Compound, Space group, Theory, Interband contribution to ε2 at 1 eV
Sc4SSe2, Cmcm, ML-r²SCAN, 28.7
Hf5S4Mn, P4/mmm, ML-r²SCAN, 29.3
Sr3Ti2Ga6CuSb6, I41md, ML-r²SCAN, 24.2
LaThC, R3m, ML-r2SCAN+rVV10, 26.3